Machine-learning estimates, not calculations

Formula	Symmetry	Case	Functional	Result
monoclinic HfO2	-	nearest-neighbor pair of substitutional Se on the O sublattice and a Mg atom occupying a Hf site	estimated HSE06	binding energy for all-neutral constituents 3.29 eV
Al2O3	C2/m	N on interstitial sites [+1], θ-phase	estimated r2SCAN	migration barrier 1.54 eV